Estimated by a model fitted to DFT

1. film of Zr$_{2}$Ni(101) on Sn(110): ML-r2SCAN+rVV10 work of separation 3.1 J/m²
2. film of VB(010) on SrTiO$_{3}$(100): ML-r2SCAN+rVV10 (remark: this method failed a lab check: work of separation) work of separation 2.7 J/m²
3. film of Li(100) on FeAl$_{6}$(111): ML-r2SCAN+rVV10 work of separation 1.7 J/m²
4. film of MgAg(110) on Ni(110): ML-r2SCAN+rVV10 work of separation 2.9 J/m²
5. film of Ni$_{3}$Si(100) on Rh(111): ML-r2SCAN+rVV10 work of separation 5.3 J/m²
6. film of LaScO$_{3}$(100) on RbHoO$_{2}$(10-11): ML-r2SCAN+rVV10 work of separation 1.1 J/m²
7. film of α-W(100) on BaNiF$_{6}$(11-20): ML-r2SCAN+rVV10 (remark: this method failed a lab check: work of separation) work of separation 4 J/m²
8. Bi(0001) coating on LaPO$_{4}$(010) (monazite type): ML-r2SCAN+rVV10 (remark: this method failed a lab check: a work of adhesion's change between two substrates) work of separation 0.3 J/m²
9. film of Mg(0001) on BeTe(111)B: ML-r2SCAN+rVV10 (remark: this method failed a lab check: work of separation) work of separation 0.6 J/m²
10. C2/m CuAl(001) on Pnnm Pd2B(010): ML-r2SCAN+rVV10 work of separation 2.8 J/m²
11. R3m NiS(10-11) on C2/c GdNbO4(010): ML-r2SCAN+rVV10 (remark: this method failed a lab check: work of separation) work of separation 0.6 J/m²
12. Mg(0001) coating on BN(110) (zinc blende structure): ML-r2SCAN+rVV10 (remark: this method failed its lab check) work of separation 0.8 J/m²